* CoSi2(111)–ML GaS interface: ML-r2SCAN+rVV10 with HSE06 band edges (remark: this method failed a lab check) electron Schottky barrier 1.58 eV
* cubic hafnium lead carbide HfPb31C32 (P-43m), (110) facet: ML-r²SCAN E_surf 0.61 J m⁻²
* Bi(0001)/YF3(010): ML-r2SCAN+rVV10 with HSE06 band edges electron Schottky barrier 3.72 eV
* monoclinic BaAsSe3 (P21/c), I on the Se site: ML-r2SCAN+rVV10 with HSE06 band edges (remark: further charges may be stable) charge-state transition level (0/1-) referenced to the VBM 1.40 eV
* Mn5Ir2B14 (P31m): ML-r²SCAN predicted bandgap 0.00 eV
* HfMo2 (Imm2): ML-r²SCAN predicted bandgap 0.00 eV
* tetragonal Zr-Pd-Zn compound Zr3PdZn2 (P4mm), (110) facet: ML-BEEF-vdW, on RPBE's structures adsorption energy ΔE_ads of CH3 calculated with the BEEF-vdW functional 0.02 eV
* BaHfSe3 (P21/c), Hf migration by the vacancy mechanism, charge: 1, path: the easiest: ML-r2SCAN on a learned potential's paths Em 1.41 eV